Estimates from a network trained on simulations for real and hypothetical materials:

Sc2SbAuS4 (C2/c) / ML-GW (G₀W₀@HSE06) / estimated bandgap 1.58 eV